# Estimates from a network trained on simulations (not simulated directly)

We ran ML-r2SCAN meta-GGA on Y9Zn14In4Pd10 (Fmm2) and found that its Poisson ratio is 0.346.
When Al3 Ba1 Y12 (#123) is calculated with ML-r2SCAN meta-GGA, the Poisson ratio is 0.239.
When Ba3 Si2 (#96) is calculated with ML-r2SCAN meta-GGA, the Poisson ratio is 0.262.
When Al3 La5 Si4 Sr4 (#140) is calculated with ML-r2SCAN meta-GGA, the Poisson ratio is 0.241.
We ran ML-r2SCAN+rVV10 on Al2 Bi1 U1 (#123) and found that its Poisson ratio is 0.239.
When BaNiAgSm2 (P4/nmm) is calculated with ML-r2SCAN meta-GGA, the Poisson ratio is 0.341.
When V4I (C2/m) is calculated with ML-r2SCAN meta-GGA, the Poisson ratio is 0.292.
We ran ML-r2SCAN+rVV10 on Bi8 Ga1 La8 Y6 (#99) and found that its Poisson ratio is 0.262.
We ran ML-r2SCAN+rVV10 on Cr1 Ga1 Te2 (#164) and found that its Poisson ratio is 0.265.
We ran ML-r2SCAN meta-GGA on Cu1 Rh1 Y4 (#123) and found that its Poisson ratio is 0.302.
When Au1 Ca1 O1 (#129) is calculated with ML-r2SCAN meta-GGA, the Poisson ratio is 0.355.
We ran ML-r2SCAN+rVV10 on Cl10 Mg1 O6 P4 (#2) and found that its Poisson ratio is 0.290.
We ran ML-r2SCAN meta-GGA on Ba1 La1 Pt1 Sr2 (#123) and found that its Poisson ratio is 0.262.
We ran ML-r2SCAN meta-GGA on Al2 Ca1 In2 Na1 (#166) and found that its Poisson ratio is 0.217.
When Ti4PdIr5 (P4/mmm) is calculated with ML-r2SCAN meta-GGA, the Poisson ratio is 0.337.
When Ge1 Po7 Sb4 (#164) is calculated with ML-r2SCAN+rVV10, the Poisson ratio is 0.239.
We ran ML-r2SCAN+rVV10 on As1 Ba4 Ca2 P2 Sb3 Sr3 (#111) and found that its Poisson ratio is 0.266.
When Al5 La6 O30 Y9 (#14) is calculated with ML-r2SCAN meta-GGA, the Poisson ratio is 0.277.
When Ca1 Na1 P1 (#189) is calculated with ML-r2SCAN meta-GGA, the Poisson ratio is 0.199.
When Ag1 S3 Sr1 Y1 (#12) is calculated with ML-r2SCAN meta-GGA, the Poisson ratio is 0.287.
When Ir4 Mo5 V1 (#123) is calculated with ML-r2SCAN meta-GGA, the Poisson ratio is 0.280.
When Ag2 F6 K1 Rb3 (#82) is calculated with ML-r2SCAN+rVV10, the Poisson ratio is 0.363.
We ran ML-r2SCAN meta-GGA on Ba1 In3 O12 Ta4 (#166) and found that its Poisson ratio is 0.277.
When Sr5Zr4MoO15 (Cmmm) is calculated with ML-r2SCAN+U, the Poisson ratio is 0.269.
When ScBiTe3 (P4/mmm) is calculated with ML-r2SCAN meta-GGA, the Poisson ratio is 0.275.
When CaLa2Te3 (P-3m1) is calculated with ML-r2SCAN+rVV10, the Poisson ratio is 0.287.
When Cu3In2Sn6 (P-1) is calculated with ML-r2SCAN meta-GGA, the Poisson ratio is 0.374.
We ran ML-r2SCAN meta-GGA on Co2 Ga5 Mg4 (#10) and found that its Poisson ratio is 0.275.
When Sn1 Ta1 Ti6 (#38) is calculated with ML-r2SCAN meta-GGA, the Poisson ratio is 0.337.
When HfZr2Sb4Pt4 (I-42m) is calculated with ML-r2SCAN meta-GGA, the Poisson ratio is 0.314.
We ran ML-r2SCAN meta-GGA on Bi2 Cu1 Ni1 (#123) and found that its Poisson ratio is 0.370.
We ran ML-r2SCAN meta-GGA on Au1 Ca6 Hf2 Pt3 Sb6 Sc18 (#99) and found that its Poisson ratio is 0.259.